Throughout this document, values are a machine-learned model's estimates of what the named functional would produce, not calculations or measurements. Some random noise has been added.

With ML-estimated r2SCAN+rVV10, the relaxed interfacial work of separation for an overlayer of Ir(111) on rock salt-type VN(001) with 9.8 atoms/nm² of Mn at the buried interface (remark: this method has passed no lab check, and failed one on pairs that react) is 3.9 J/m².
The ML-estimated r2SCAN functional places the segregation energy per dopant atom for substitutional Be on the Si site sitting between the Nb (bcc) film and the Si(001) surface (remark: an idealized interface) at -2.7 eV.
For a system consisting of Rh(111) on Hf-ended orthorhombic perovskite-type SrHfO3(101) with a sheet density of 9.8e14 S atoms per cm² trapped beneath the film (remark: this method failed a lab check: a work of adhesion's change between two substrates), the ML-estimated r2SCAN+rVV10 work of separation is 0.8 J/m².
The ML-estimated r2SCAN result for the minimum segregation energy (interface minus semiconductor interior, at the most favourable site) of interstitial Ag placed at the ErAu-on-Si(111) interface (remark: an idealized interface) is -1.31 eV.
Based on ML-estimated r2SCAN, the film-substrate work of separation (including relaxation, with the impurity remaining on the surface where it is more stable) for Sr(111) on N-ended Ta2N(-12-11) (ε-Fe2N structure) with 3.9 atoms of Zr per square nanometre between them (remark: not checked against measurements) is estimated at 1.6 J/m².
With the ML-estimated HSE06 functional, the binding energy (energy released when two neutral defects form a neutral pair) for zinc-blende BAs in which a vacancy on the B sublattice has captured S at an interstitial site works out to 4.3 eV.
Note on a layer of Pt(001) on a substrate of O-ended PdCoO2(0001) (delafossite structure) with H at an areal density of 8.5 nm^-2 sandwiched between them (remark: this method has passed no lab check, and failed one on pairs that react): impurity-modified work of separation with ML-estimated r2SCAN+rVV10 is about 0.9 J/m².
Applied to an interface holding F at 0.43 monolayer coverage between Ni(111) and monoclinic tungsten trioxide-type WO3(010) (remark: this method failed a lab check: a work of adhesion's change between two substrates), ML-estimated r2SCAN+rVV10 gives the relaxed interfacial work of separation as 0.9 J/m².
When the Zr interstitial at the interface of Si(001) with an overlayer of NbGe2 (remark: an idealized interface) is treated with ML-estimated r2SCAN, the interface segregation energy is -2.20 eV.
As for the interface between Cu3Au(111) and rhombohedral trifluoride-type AlF3(10-10) containing a sheet density of 5.0e14 F atoms per cm² (remark: not checked against measurements), the relaxed work of adhesion with ML-estimated r2SCAN comes out at 0.34 J/m2.
Based on ML-estimated r2SCAN, the interfacial work of separation for Ag(001)/TiSi2(111) (C49 structure) with an amount of B equivalent to 0.54 ML between film and substrate (remark: not checked against measurements) is estimated at about 1.2 J/m2.
